Estimates, from a fitted model

compound | ML-estimated elastic constant C13 [GPa]
Zr0.9Y0.1O1.971: 90
BaH2S2: 15
K3MgFe3F14: 34
In5SnB2: 41
YbVS4: 25
tetragonal DyMnSbO [P4/nmm]: 45
La3As3H4O14: 63
Ho0.85Eu0.15Bi2IO4: 34